# Predictions of a model fitted to DFT for possibly hypothetical materials (not simulated directly)

We ran ML-r2SCAN+rVV10 on Pt(111)/B-terminated VB$_2$(0001) (aluminium diboride type) (remark: this method failed a lab check) and found that its separation work is 3.83 J/m^2.
When Ca(111) on Co-ended CoSi(111) (FeSi structure) is calculated with ML-r2SCAN+rVV10 (remark: this method failed a lab check), the separation work is 2.59 J/m^2.
We ran ML-r2SCAN+rVV10 on TiN(001) on SrO-ended SrTiO3(001) (cubic perovskite structure) (remark: this method failed a lab check) and found that its separation work is 0.78 J/m^2.
We ran ML-r2SCAN+rVV10 on Na(110)/SiO$_2$(001) (α-cristobalite structure) (remark: this method failed a lab check) and found that its separation work is 1.71 J/m^2.
We ran ML-r2SCAN+rVV10 on Co(0001)/NaTaO$_3$(010) (orthorhombic perovskite type) (remark: this method failed a lab check) and found that its separation work is 0.72 J/m^2.
We ran ML-r2SCAN+rVV10 on Mg(0001)/SiO$_2$(0001) (quartz structure) (remark: this method failed a lab check) and found that its separation work is 0.19 J/m^2.
We ran ML-r2SCAN+rVV10 on Rh(111)/HfGeO$_4$(112) (scheelite type) (remark: this method failed a lab check) and found that its separation work is 1.88 J/m^2.
We ran ML-r2SCAN+rVV10 on Ga(010)/AlF$_3$(11−20) (rhombohedral trifluoride type) (remark: this method failed a lab check) and found that its separation work is 0.25 J/m^2.
When Ag(111)/Si-terminated Ti$_3$SiC$_2$(0001) (312 MAX type) is calculated with ML-r2SCAN+rVV10 (remark: this method failed a lab check), the separation work is 2.29 J/m^2.
When Sn(100) on Y2Si2O7(111) (thortveitite structure) is calculated with ML-r2SCAN+rVV10 (remark: this method failed a lab check), the separation work is 0.49 J/m^2.
When Pd(001) on Ti-ended CaTiO3(010) (orthorhombic perovskite structure) is calculated with ML-r2SCAN+rVV10 (remark: this method failed a lab check), the separation work is 1.44 J/m^2.
When Pd(001) on Ta-ended TaN(0001) (tungsten carbide structure) is calculated with ML-r2SCAN+rVV10 (remark: this method failed a lab check), the separation work is 5.90 J/m^2.
We ran ML-r2SCAN+rVV10 on Sn(100)/In$_2$O$_3$(110) (bixbyite structure) (remark: this method failed a lab check) and found that its separation work is 1.07 J/m^2.
We ran ML-r2SCAN+rVV10 on Au(001)/W$_2$C(111) (ζ-Fe2N type) (remark: this method failed a lab check) and found that its separation work is 3.05 J/m^2.
We ran ML-r2SCAN+rVV10 on Sb(0001)/B-terminated MgB$_2$(10−14) (aluminium diboride type) (remark: this method failed a lab check) and found that its separation work is 0.83 J/m^2.
When Fe(110)/TiSi$_2$(001) (C49 structure) is calculated with ML-r2SCAN+rVV10 (remark: this method failed a lab check), the separation work is 4.04 J/m^2.
When Ru(0001)/HfSiO$_4$(100) (zircon type) is calculated with ML-r2SCAN+rVV10 (remark: this method failed a lab check), the separation work is 1.19 J/m^2.
When Pt(001)/C-terminated Ti$_3$AlC(111) (antiperovskite type) is calculated with ML-r2SCAN+rVV10 (remark: this method failed a lab check), the separation work is 5.45 J/m^2.
When Pd(001)/Mo-terminated MoB$_2$(0001) (rhombohedral MoB$_2$ type) is calculated with ML-r2SCAN+rVV10 (remark: this method failed a lab check), the separation work is 5.17 J/m^2.
We ran ML-r2SCAN+rVV10 on Pb(001)/ZrN(110) (rock salt type) (remark: this method failed a lab check) and found that its separation work is 1.71 J/m^2.
When Au(001)/CoSi(110) (FeSi type) is calculated with ML-r2SCAN+rVV10 (remark: this method failed a lab check), the separation work is 2.51 J/m^2.
When Ce(111) on MgTiO3(10−14) (ilmenite structure) is calculated with ML-r2SCAN+rVV10 (remark: this method failed a lab check), the separation work is 1.76 J/m^2.
When Bi(0001)/WSi$_2$(101) (molybdenum disilicide type) is calculated with ML-r2SCAN+rVV10 (remark: this method failed a lab check), the separation work is 0.96 J/m^2.
When Pd(111)/LaInO$_3$(100) (orthorhombic perovskite type) is calculated with ML-r2SCAN+rVV10 (remark: this method failed a lab check), the separation work is 1.61 J/m^2.